Rough figures, taken from calculations and perturbed at random.

For the activation energy of diffusion of gold-vacancy-assisted migration of gold-site germanium in fcc gold, approximate r2SCAN yields 0.4 eV.
Result for Mn migration by the vacancy mechanism in W (Im-3m, bcc, on W's site, paired with a vacancy of W), approximate r2SCAN level, activation energy of diffusion: about 5.6 eV.
Question: For tungsten-vacancy-assisted migration of tungsten-site vanadium in bcc wolfram, what is the activation energy of diffusion in approximate r2SCAN? Answer: about 5.26 eV.
In approximate r2SCAN, the activation energy of diffusion associated with tantalum-vacancy-assisted migration of tantalum-site aluminum in bcc elemental tantalum is about 3.9 eV.
The approximate r2SCAN activation energy of diffusion for niobium-vacancy-assisted migration of niobium-site gold in bcc columbium is 3.85 eV.
